# Approximate values from a learned model for materials that may not exist (not simulated directly)

Within ML-r²SCAN, a-Ta0.85La0.15O2.35 (remark: a learned potential made the glass) is found to have a form. energy of -2.96 eV/atom.

Within ML-r2SCAN+D3, a-Se0.81Ge0.1Ga0.09 (remark: a learned potential made the glass) is found to have a form. energy of -0.14 eV/atom.

amorphous tantalum silicon yttrium scandium oxynitride (Ta0.45Si0.43Y0.09Sc0.03O1.083N0.722) was studied in ML-r²SCAN (remark: a learned potential made the glass), where its form. energy equals -2.18 eV/atom.

amorphous silicon yttrium tantalum oxynitride (Si0.47Y0.29Ta0.24O1.775N0.134) was studied in ML-r²SCAN (remark: a learned potential made the glass), where its form. energy equals -3.03 eV/atom.

Within ML-r²SCAN, a-Sr0.73Al0.2Si0.07O1.17 (remark: a learned potential made the glass) is found to have a form. energy of -3.05 eV/atom.

a-As0.55Se0.37Te0.08 was studied in ML-r2SCAN+D3 (remark: a learned potential made the glass), where its form. energy equals 0.05 eV/atom.

amorphous gallium lanthanum oxynitride (Ga0.82La0.18O0.797N0.468) was studied in ML-r²SCAN (remark: a learned potential made the glass), where its form. energy equals -1.88 eV/atom.

amorphous yttrium tellurium lanthanum oxynitride (Y0.37Te0.37La0.26O1.026N0.44) was studied in ML-r²SCAN (remark: a learned potential made the glass), where its form. energy equals -2.23 eV/atom.

Within ML-r²SCAN, amorphous gallium aluminum oxynitride (Ga0.76Al0.24O1.206N0.196) (remark: a learned potential made the glass) is found to have a form. energy of -2.21 eV/atom.

a-Te0.56Sb0.21Se0.16Si0.07 was studied in ML-r2SCAN+D3 (remark: a learned potential made the glass), where its form. energy equals -0.04 eV/atom.

Within ML-r2SCAN+D3, a-Se0.59Si0.26Ge0.15 (remark: a learned potential made the glass) is found to have a form. energy of -0.31 eV/atom.

Within ML-r2SCAN+D3, a-As0.49Se0.37Te0.14 (remark: a learned potential made the glass) is found to have a form. energy of 0.04 eV/atom.

a-S0.52Te0.36Ge0.12 was studied in ML-r2SCAN+D3 (remark: a learned potential made the glass), where its form. energy equals -0.07 eV/atom.

amorphous Si77Y20Al3 oxynitride with 23% N was studied in ML-r²SCAN (remark: a learned potential made the glass), where its form. energy equals -2.60 eV/atom.

a-Se0.77Ge0.2Sb0.03 was studied in ML-r2SCAN+D3 (remark: a learned potential made the glass), where its form. energy equals -0.10 eV/atom.

amorphous germanium strontium oxynitride (Ge0.88Sr0.12O0.94N0.627) was studied in ML-r²SCAN (remark: a learned potential made the glass), where its form. energy equals -1.54 eV/atom.

Within ML-r2SCAN+D3, a-S0.36Te0.3Si0.22As0.12 (remark: a learned potential made the glass) is found to have a form. energy of -0.28 eV/atom.

Within ML-r2SCAN+D3, amorphous Te17Ga19Ge10S54 (remark: a learned potential made the glass) is found to have a form. energy of -0.38 eV/atom.

Within ML-r2SCAN+D3, amorphous As14Te54Se32 (remark: a learned potential made the glass) is found to have a form. energy of 0.08 eV/atom.

a-Si0.56Al0.41Y0.03O1.78 was studied in ML-r²SCAN (remark: a learned potential made the glass), where its form. energy equals -3.01 eV/atom.

Within ML-r2SCAN+D3, a-Ge0.28Se0.26As0.25Sb0.21 (remark: a learned potential made the glass) is found to have a form. energy of -0.01 eV/atom.

a-Al0.46Ta0.3La0.24O1.8 was studied in ML-r²SCAN (remark: a learned potential made the glass), where its form. energy equals -3.26 eV/atom.

Within ML-r²SCAN, amorphous La61As22Mg17 oxynitride with 23% N (remark: a learned potential made the glass) is found to have a form. energy of -2.65 eV/atom.

amorphous Mg75Si19Ti6 oxide was studied in ML-r²SCAN (remark: a learned potential made the glass), where its form. energy equals -2.91 eV/atom.